Wherever a method is named below, the value is a machine-learned estimate of what it would give, not a calculation or measurement. Some random noise has been added.

Based on ML-predicted HSE06, the binding energy Eb for neutral pair from neutral constituents (energy cost of separating the pair) for the complex formed by zinc-site yttrium and an aluminum interstitial in zinc-blende ZnS is estimated at 0.59 eV.
The entry for an interface between ScAs and Si(100) containing Se on the Si sublattice (remark: an idealized interface) records the ML-predicted r2SCAN bulk-to-interface transfer energy (dopant energy at the best interface site minus that in the semiconductor) as -1.7 eV.
Method: ML-predicted HSE06; property: binding energy Eb for neutral defects (energy cost of separating the pair); structure: cobalt at the magnesium position adjacent to an interstitial zirconium atom in B1 magnesium oxide; value: 6.6 eV.
For the complex binding energy (isolated defects minus complex) for neutral pair from neutral constituents of substitutional indium next to substitutional nitrogen in diamond-cubic Ge (Fd-3m), ML-predicted HSE06 yields 1.9 eV.
Within the ML-predicted HSE06 approximation, the binding energy (positive if they attract) (between neutral defects) for the complex formed by an interstitial Fe atom and an interstitial Al atom (Fe(i)–Al(i)) in cubic BAs (F-43m, #216) takes the value 1.17 eV.
The short answer is that the ML-predicted r²SCAN+rVV10 interfacial work of separation (both surfaces relaxed, impurity retained by the one that binds it more strongly) for the Ta(110)/TiN(001) stack with 6.7e14 atoms/cm² of Mg between the layers (remark: this method has passed no lab check, and failed one on pairs that react) is 1.7 J/m^2.
Turning to the Sr(111)/Al-terminated Ti2AlC(0001) boundary decorated with 9.6 atoms of S per square nanometre (remark: not checked against measurements), the ML-predicted r2SCAN work of separation amounts to 0.7 J/m^2.
Modelling the Cd_C-Br_C complex in cubic diamond (carbon) with ML-predicted HSE06, one finds that the binding energy of the complex (> 0 is attractive) for neutral pair from neutral constituents is 4.41 eV.
Estimated work of separation for Pt(111) on Pt-terminated PtCoO2(0001) with 8.3 atoms/nm² of F trapped beneath the film (remark: this method has passed no lab check, and failed one on pairs that react) (ML-predicted r²SCAN+rVV10): 2.0 J/m^2.
Using ML-predicted r2SCAN, we find that the relaxed separation energy per unit area for the RuAl(110)-on-TiC(001) interface carrying 9.4 atoms/nm² of S (remark: not checked against measurements) is 0.1 J/m^2.
Applied to the B-on-Ge substitution at the plane of contact between Y2Au and Ge(100) (remark: an idealized interface), ML-predicted r2SCAN gives the energy of segregation (dopant at the optimal interface site minus dopant in the semiconductor) as about -0.83 eV.
ML-predicted HSE06 binding energy E_b (positive means attraction) for neutral defects for a vacancy of Ga next to Ti on Ga's site in InGaZnO4 (P2/m, an ordered alloy): about 3.1 eV.
